Machine-learning estimates, not calculations

## monoclinic HfO2, nearest-neighbour pair of one Be atom in place of a host Hf atom and Be occupying one Hf site
ML-HSE06 results
pair binding energy for a Fermi level at the conduction band's bottom: -0.43 eV

## 3C-SiC, Be_Si-In_Si pair
ML-predicted HSE06 results
equilibrium binding energy at mid-gap: -0.21 eV

## bixbyite In2O3, interstitial Ga atoms [+1]
surrogate r2SCAN results
activation energy for migration: 1.14 eV

## corundum (Al2O3), zinc at an aluminum site beside lithium substituting for aluminum
ML-predicted HSE06 results
binding energy of the neutral pair: 0.54 eV

## tetragonal ZrO2, vacancy-assisted C on O sites (with V_O) carrying total charge -2
surrogate r2SCAN results
energy barrier for diffusion (excluding formation): 2.63 eV

## alpha-Ge, Cu on Ge's site next to In on Ge's site
ML-predicted HSE06 results
fixed-charge binding energy for Cu_Ge(-1) + In_Ge(-1) → Cu_Ge–In_Ge(-2): 0.32 eV

## silicon, nearest-neighbour configuration of one Na atom in an interstitial position and a single Cl interstitial
ML-predicted HSE06 results
remark: shallow levels aren't counted
location of ε(+1/0) above the valence band edge: 0.86 eV

## SiGe, ordered as zinc blende (the real alloy is random), Nb on Si's site next to interstitial H
surrogate HSE06 results
remark: shallow levels aren't counted
transition level above valence band (+2/+1): 0.04 eV

## BAs, interstitial Zr atoms, q = +2, zinc-blende
ML-predicted r2SCAN results
diffusion barrier: 2.47 eV

## bulk 2H-MoS2, Sc_Mo-H_i pair
ML-estimated HSE06 results
binding energy associated with Sc_Mo(-1) + H_i(+1) → Sc_Mo–H_i(0): 0.82 eV

## HfSiO4 in I41/amd, 1NN complex of Re occupying one Hf site with the Nb-on-Hf substitution
surrogate HSE06 results
remark: shallow levels aren't counted
transition level for +1/0 relative to the VBM: 3.81 eV

## GaAs in F-43m, 0 state of S_As–V_As pair, zinc-blende
estimated HSE06 results
migration barrier: 2.58 eV

## CdTe in F-43m, Ti_Cd–V_Cd pair [-2], zinc-blende
ML-predicted r2SCAN results
activation energy for migration: 1.36 eV

## quartz (SiO2) in P3221, Cd_Si-Se_O complex
estimated HSE06 results
remark: shallow levels aren't counted
transition level above valence band (+1/0): 2.31 eV

## litharge-type SnO, F atom occupying an O site next to Ta substituting for Sn
surrogate HSE06 results
binding energy for F_O(+1) + Ta_Sn(+1) → F_O–Ta_Sn(+2): -0.3 eV

## HfZrO4 in Pc, diffusing Fe interstitials [+2], ordered ferroelectric
surrogate r2SCAN results
kinetic barrier to long-range diffusion: 2.45 eV